# Neural-network predictions for known or invented materials (not calculations)

Compound  Space group  Method  Result
In7Gd21Na2Ba3O46  Cmc2_1, no. 36  ML-r2SCAN+rVV10  ferromagnetic stabilization energy relative to the lowest competing magnetic order -2 meV per magnetic atom
La2Hf3Ga3Si2Ir12  P4mm  ML-r²SCAN  largest principal plasma frequency 4.37 eV